Output of a DFT surrogate (not simulated directly).

Q: What does ML-r2SCAN + SOC give for Sr5GeBi2 [#62]?
A: The conduction spin splitting is 0 meV.

Task: estimate the ML-r2SCAN with HSE06 band edges result for iron on the magnesium site in Ca2MgO3 [#164] (remark: further charges may be stable).
Answer: transition level below conduction band (0/-1) 0.8 eV

Task: estimate the ML-DFT (r2SCAN) result for Cr7TcS16 [P-6m2].
Answer: magnetic moment 0.00 μB/atom

Q: What does ML-DFT (r2SCAN) give for CaYPt [#63]?
A: The reflectance (dip in reflectance) is 34 %.